Compound, Space group, Method, Result
Na2MgHgGe4O11, P-1, ML-r²SCAN, hole mass 6.0 m₀
TlPbPS4, Pnma, ML-r2SCAN+rVV10, hole mass 1.28 m₀
LiTl2PbBr5, Cmc21, ML-r2SCAN+rVV10, hole mass 1.25 m₀
Ca2NbVO6, I4/mmm, ML-r2SCAN+U, hole mass 6.2 m₀
Ni2MnGeO6, R3, ML-r2SCAN+U, hole mass 4.2 m₀
CdIn2SnAs4, I-42m, ML-r2SCAN+rVV10, hole mass 0.41 m₀
C24H30Cl4N4O2, Cc, ML-r2SCAN+rVV10, hole mass 11.2 m₀
La3ScS6, Pnnm, "ML-HSE06 with spin-orbit coupling where it matters, averaged at 300 K, over all directions", ⟨m_h*⟩ (HSE06) 0.75 m₀
Ra2FeWO6, C2, ML-r2SCAN+U, hole mass 9.8 m₀
C16H32F2Ga2N2O2, P-1, ML-r2SCAN+rVV10, hole mass 9.7 m₀
Cs2RbCl3, P-3m1, ML-r2SCAN+rVV10, hole mass 5.0 m₀
Bi2SnO6, P-31c, ML-r²SCAN, hole mass 1.36 m₀
TmAgS2, Pnma, ML-r²SCAN, hole mass 0.91 m₀
MnHF3, Amm2, ML-r2SCAN+U+rVV10, hole mass 7.1 m₀
Rb2NaAsO4, P21/m, ML-r2SCAN+rVV10, hole mass 8.1 m₀
K2RaP2, I4/mmm, ML-r²SCAN, hole mass 1.18 m₀
Na3PO4·3H2O, R3, ML-r²SCAN, hole mass 26.7 m₀
Ba2PCl, R-3m, ML-r2SCAN+rVV10, hole mass 5.3 m₀
Sr2Si2O5, Pna21, ML-r2SCAN+rVV10, hole mass 2.38 m₀
SF4·3H2O, P-1, ML-r2SCAN+rVV10, hole mass 16.7 m₀
CsCr(SO4)2, P-1, ML-r2SCAN+U, hole mass 11.9 m₀
PbGa4O7, Pmn21, ML-r²SCAN, hole mass 4.0 m₀
Li3AuN2, Ia-3, ML-r²SCAN, hole mass 1.43 m₀
Rb2CuCl3, Pnma, ML-r2SCAN+rVV10, hole mass 11.5 m₀
Ba3LiTlTe5Pb, C2, ML-r2SCAN+rVV10, hole mass 0.74 m₀
K3WOS3Cl, Pca21, ML-r2SCAN+rVV10, hole mass 4.5 m₀
Ba2SiTe4Se2, P-1, ML-r2SCAN+rVV10, hole mass 0.79 m₀
K8Hf3S10, P21/c, ML-r2SCAN+rVV10, hole mass 5.8 m₀
RbAg2AsCl6, R-3, ML-r2SCAN+rVV10, hole mass 8.2 m₀
Sr3Al2HfO8, P-3m1, ML-r²SCAN, hole mass 4.1 m₀
SrW(AsO4)2, C2/m, ML-r2SCAN+U, hole mass 7.6 m₀
Na2CeC6O15, I41/acd, ML-r²SCAN, hole mass 10.0 m₀